# Properties predicted by machine learning for materials that may not exist (not calculations)

Formula & Space group & System & Functional & Remark & Result \\
\hline
alpha-Cr & - & dilute Sc impurity & ML-r²SCAN & - & solution energy relative to the elemental solute 1.50 eV \\
In$_{0.4375}$Ga$_{0.5625}$As/In$_{0.375}$Al$_{0.5625}$Ga$_{0.0625}$As heterojunction on a (001) In$_{0.25}$Ga$_{0.75}$As substrate & - & - & ML-HSE06+SOC & this method failed a lab check & VBO (In$_{0.4375}$Ga$_{0.5625}$As − In$_{0.375}$Al$_{0.5625}$Ga$_{0.0625}$As) 0.32 eV \\
Zn$_7$V & Fm$\bar{3}$m & - & ML-r²SCAN & - & E$_f$ -0.02 eV/atom \\
Mo & Im-3m & dilute Ge solute & ML-r²SCAN & - & solution energy relative to the elemental solute -0.04 eV \\